Within ML-r2SCAN+rVV10, 2L-CrCuP2S6 (remark: this method failed a lab check) is found to have a work of separation of 0.27 J/m². Within ML-r2SCAN+rVV10, a-C-H (42 at.% H, balance C, 2.347 g/cm3) (remark: a learned potential made the glass) is found to have a formation energy of 0.2 eV/atom. Within ML-r2SCAN+rVV10 with HSE06 band edges, YAg(110) (Pm-3m) on MoS2(0001) (P6_3/mmc) (remark: this method failed a lab check) is found to have an electron barrier of 0.5 eV. H at an interstitial site in Ag2MgSe4Sn (space group I-42m, no. 121) was studied in an ML model of the study of a defect (r2SCAN+rVV10, against HSE06's band edges) (remark: further charges may be stable), where its defect's formation energy in mid-gap, under the growth that favours it equals 1.3 eV. Within ML-DFT (r2SCAN), YLaTe8B2 (space group P6/mmm) is found to have a plasma frequency of 4.5 eV. Sr3LiGe4O12 (space group Im-3m) was studied in ML-DFT (r2SCAN), where its bulk modulus equals 183 GPa. C4Cu2O16Pb3 (space group C2/c, no. 15) was studied in ML-r2SCAN+U, where its estimated band gap equals 1.5 eV. The (221) surface of CrCo3 (space group Pm-3m) was studied in ML-DFT (r2SCAN), where its work function equals 4.4 eV. CrGe2(11-20) surface (space group P6_222, no. 180) (from the bulk band edges) was studied in ML-DFT (r2SCAN), where its ionization potential equals 4.5 eV. Within ML-DFT (r2SCAN), a largely disordered AlW gate electrode on amorphous Al2O3, with 2 O/nm² at the interface (remark: a learned potential made the glass) is found to have a unrelaxed work of separation of 2.4 J/m². Within an ML model of the study of a defect (r2SCAN, against HSE06's band edges), interstitial H in Al2Ge2O7 (space group C2/c) (remark: further charges may be stable) is found to have a defect's formation energy in mid-gap, under the growth that favours it of 0.4 eV. Pd at an interstitial site in Bi4Cu3La3 (space group I-43d, no. 220) was studied in an ML model of the study of a defect (r2SCAN+rVV10, against HSE06's band edges) (remark: further charges may be stable), where its defect's formation energy in mid-gap, under the growth that favours it equals 1.4 eV. Within ML-r2SCAN+rVV10, amorphous Si88Li12 oxide (remark: a learned potential made the glass) is found to have a formation energy of -2.9 eV/atom. Pd6Zn5Al (space group Immm) was studied in ML-DFT (r2SCAN), where its plasma frequency equals 7.0 eV. CaxPb1−xHfO3 (x = 0.5)/PbZrxSn1−xO3 (x = 0.75) grown on BaSnO3(001) was studied in an ML model of a dielectric-dependent hybrid + spin-orbit coupling (remark: this method failed a lab check), where its hole barrier from the first layer into the second equals 0.3 eV. Within ML-r2SCAN+rVV10, Pd3Te2(021) (Cmcm) on Nb3B4(001) (Immm) (remark: this method failed a lab check) is found to have a work of separation of 3.5 J/m². Within ML-DFT (r2SCAN), IrNi3Pt12 (space group I-4m2) is found to have an estimated band gap of 0.0 eV. ZrN(100) (Fm-3m) on BaZnF4(110) (Cmc2_1) was studied in ML-r2SCAN+rVV10 (remark: this method failed a lab check), where its work of separation equals 1.3 J/m². Within an ML model of the study of adsorption in HSE06+D4 (starting from r2SCAN+rVV10's structures), Mn2O7Sr2(110) surface (space group Fd-3m, no. 227) is found to have an adsorption energy of CO by HSE06+D4 of -1.3 eV. Interstitial Si (Si_{i}) diffusion in ordered HfGe0.25Si1.75 (space group I2_12_12_1, no. 24) (path: the easiest) was studied in ML-r2SCAN on a learned potential's paths, where its migration barrier equals 0.3 eV. CuRu4Sr2Zn3 (space group P-4m2, no. 115) was studied in ML-DFT (r2SCAN), where its estimated band gap equals 0.0 eV. (NH4)3In2(TaO4)3 (space group C2/c) was studied in ML-DFT (r2SCAN), where its hole mass equals 10 m_e. Within ML-hybrid DFT (HSE06), O20PoSe7Sr4 (space group Pbcn, no. 60) is found to have an electronic permittivity of 3.2. amorphous silicon boron oxynitride (B/(Si+B) = 0.2, N/(N+O) = 0.27) was studied in ML-r2SCAN+rVV10 (remark: a learned potential made the glass), where its formation energy equals -2.3 eV/atom. GdO4Rb2Sc (space group Pbcn, no. 60) was studied in ML-DFT (r2SCAN), where its bulk modulus equals 89 GPa. Within ML-r2SCAN+rVV10 with HSE06 band edges, a Sb interstitial in SSb2Te2 (space group Pnma, no. 62) (growth conditions giving the lowest defect formation energy) (remark: further charges may be stable) is found to have a formation energy with Fermi level in mid gap of 1.3 eV. Within ML-r2SCAN+rVV10 with HSE06 band edges, SrCN2(01-12) (R-3m)/Se(10-10) (P3_121) is found to have a valence offset (film less substrate) of -0.2 eV. Within ML-DFT (r2SCAN), Rb2NaGaF6 (space group Fm-3m) is found to have a static dielectric constant of 6.0. Within ML-r2SCAN+rVV10 with HSE06 band edges, Co(0001) on SnO2-ended BaSnO3(001) (cubic perovskite structure) is found to have an electron barrier of -0.1 eV. A neutral N-site vacancy in Ca7Mg2N6 (space group C2/m, no. 12) (in the nitrogen-rich limit) was studied in ML-DFT (r2SCAN), where its formation energy equals 2.7 eV. Cl3Cu2Pt (space group Imm2, no. 44) was studied in ML-DFT (r2SCAN), where its estimated band gap equals 0.0 eV. Within ML-DFT (r2SCAN), CaMgPd2Sb2 (space group P-4m2, no. 115) is found to have a plasma energy in r2SCAN of 4.6 eV.